None of the values below was calculated or measured; each is a machine-learned estimate of what the named method would yield. Some random noise has been added.

Note that the ML-predicted HSE06 neutral-pair binding energy (positive when the pair is more stable than its separate neutral parts) for an empty N lattice site directly beside Ag at a site normally held by Al in wurtzite AlN is about 6.6 eV.
Within the ML-predicted HSE06 approximation, the neutral binding energy (referenced to the two isolated neutral defects, positive if pairing is favoured) for the nearest-neighbour pair of an extra vanadium atom between lattice sites and an extra Pd atom between lattice sites in wurtzite ZnO takes the value 2.20 eV.
Property: complex binding energy (sum of the two neutral formation energies minus that of the neutral pair); system: B at a site normally held by Cd in the first coordination shell of the S_Te substitutional defect in CdTe; ML-predicted HSE06 value: 0.13 eV.
We report the ML-predicted HSE06 pair binding strength (energy by which the neutral pair lies below its separate neutral constituents) for the Cl-on-O substitution as a nearest neighbour of Si occupying one Sr site in SrTiO3 as 0.46 eV.
For a system consisting of the 1NN complex of a single N vacancy with Li at an interstitial site in β-Si3N4, the ML-predicted HSE06 defect-pair binding energy (all species neutral, positive for attraction) is about 2.5 eV.
At the ML-predicted HSE06 level, the binding energy for the Na-on-In substitution with an interstitial Zn atom as its nearest neighbour in InGaAs2 (remark: all defects neutral) is 3.0 eV.
Result for the nearest-neighbour configuration of Si substituting for Ga and a single Ga vacancy in zinc-blende GaSb, ML-predicted HSE06 level, neutral-pair binding energy: 1.08 eV.
With the ML-predicted HSE06 functional, the pairing energy (isolated neutral defects minus neutral pair, positive if bound) for one Br atom in place of a host P atom with substitutional Sb on the P site as its nearest neighbour in GaP works out to about 0.23 eV.
If ML-predicted HSE06 is used for an extra Au atom between lattice sites directly beside one Si atom in place of a host O atom in In2O3 (Ia-3) (remark: all defects neutral), the resulting pair binding energy is about 1.57 eV.
In this work, the defect-pair binding energy for Mo occupying one Sc site and the O vacancy on neighbouring sites in Sc2O3 (remark: all defects neutral) at the ML-predicted HSE06 level is -0.1 eV.
Applied to substitutional H on the Sb site and substitutional As on the Sb site on neighbouring sites in zinc-blende GaSb, ML-predicted HSE06 gives the pair binding strength (energy by which the neutral pair lies below its separate neutral constituents) as about 0.00 eV.
Turning to the nearest-neighbour pair of substitutional Ti on the Ge site and a single Te atom replacing O in GeO2 (P42/mnm), the ML-predicted HSE06 binding energy (drop in energy from two distant neutral defects to one neutral pair) amounts to 0.07 eV.
